Surrogate-model predictions

compound; symmetry; case; theory; remark; result
rhombohedral AlLaO3; R-3c, no. 167; Ge–Na complex (Ge(Al)–Na(La)); ML-predicted HSE06 hybrid DFT; -; E_bind for Ge(Al)^+ + Na(La)^+ → (Ge(Al)–Na(La))^2+ (> 0 is attractive) -0.03 eV
SnO; P4/nmm; Ti migration by the interstitial mechanism, tetragonal, charge 0; surrogate r2SCAN meta-GGA; -; migration barrier 1.11 eV
MgO; Fm-3m; P on Mg's site next to Zr on Mg's site; surrogate HSE06 hybrid DFT; shallow levels aren't counted; E(2+/+) - E_VBM 4.31 eV
monoclinic HfO2; P2_1/c, no. 14; Be–Cu complex (Be(Hf)–Cu(Hf)); ML-predicted HSE06 hybrid DFT; shallow levels aren't counted; E(3-/4-) - E_VBM 2.62 eV
4H-SiC; -; H interstitial paired with a vanadium interstitial; ML-estimated HSE06 hybrid DFT; -; E_bind for neutral pair from neutral constituents (> 0 is attractive) 2.79 eV
monoclinic Ga2O3; -; Nb–S complex (Nb(Ga)–S(O)); ML-estimated HSE06 hybrid DFT; shallow levels aren't counted; E(2+/+) - E_VBM 2.71 eV
InP; -; O–Sr complex (O(P)–Sr(In)); ML-HSE06 hybrid DFT; -; E_bind for neutral pair from neutral constituents (> 0 is attractive) 2.49 eV
monoclinic ZrO2; P21/c; P on Zr's site next to interstitial H; ML-predicted HSE06 hybrid DFT; shallow levels aren't counted; E(2-/4-) - E_VBM 5.07 eV
h-BN; P63/mmc; As on B's site next to C on B's site; surrogate HSE06 hybrid DFT; -; E_bind for E_F at the CBM (> 0 is attractive) 0.82 eV
ZnO; -; B substituting for Zn paired with a vanadium interstitial; ML-predicted HSE06 hybrid DFT; -; E_bind for neutral pair from neutral constituents (> 0 is attractive) 0.3 eV
wurtzite BeO; P6_3mc, no. 186; W(i) migration, 2+ charge state; ML-r2SCAN meta-GGA; -; migration barrier 2.22 eV
rhombohedral YOF; R-3m, no. 166; La(i) migration, 3+ charge state; ML-predicted HSE06 hybrid DFT; -; migration barrier 2.45 eV